Learned estimates of DFT results for known or invented materials.

Ba2CuTaNb2O10 (space group P4/mmm), (116) surface; ML-DFT-r2SCAN; valence band maximum below the vacuum level 4.20 eV
cubic Rb4MgMnGe8 (space group F-43m), (110) facet; ML-DFT-r2SCAN; valence band maximum below the vacuum level 2.66 eV
tetragonal Ca4MgO5 (space group I4), (130) facet; ML-r2SCAN+rVV10; valence band maximum below the vacuum level 4.30 eV
rhombohedral Ba22Nb7Ga2As21O11 (space group R-3m), (0001) facet; ML-r2SCAN+rVV10; valence band maximum below the vacuum level 2.83 eV
monoclinic Mn2Sc2S5 (space group P21), (101) facet; ML-DFT-r2SCAN; valence band maximum below the vacuum level 5.51 eV
trigonal vanadyl phosphate (space group P31), (11-22) facet; ML-r2SCAN+rVV10; valence band maximum below the vacuum level 8.36 eV
monoclinic AlHfO3F (space group P21/c), (100) facet; ML-DFT-r2SCAN; valence band maximum below the vacuum level 7.76 eV
rhombohedral Ba3Nb2O8 (space group R-3m), (10-11) facet; ML-r2SCAN+rVV10; valence band maximum below the vacuum level 4.89 eV
CH6N6O5 (space group P-1), (-211) surface; ML-r2SCAN+rVV10; valence band maximum below the vacuum level 6.79 eV
trigonal SbAsSe3 (space group P31), (11-20) facet; ML-r2SCAN+rVV10; valence band maximum below the vacuum level 5.37 eV
monoclinic Mo4O11 (space group Pc), (010) facet; ML-DFT-r2SCAN; valence band maximum below the vacuum level 6.52 eV
monoclinic Ca2TiVO6 (space group P21/c), (100) facet; ML-DFT-r2SCAN; valence band maximum below the vacuum level 4.46 eV
tetragonal SmMgAsO (space group P4/nmm), (102) facet; ML-DFT-r2SCAN (remark: 4f levels left out); valence band maximum below the vacuum level 3.89 eV
Ca4As2O (space group I4/mmm), (001) surface; ML-r2SCAN+rVV10; valence band maximum below the vacuum level 3.58 eV
monoclinic LiZn2AlS4 (space group Pc), (010) facet; ML-r2SCAN+rVV10; valence band maximum below the vacuum level 6.51 eV
RbKVSeS2 (space group C2/m), (110) surface; ML-r2SCAN+rVV10; valence band maximum below the vacuum level 3.57 eV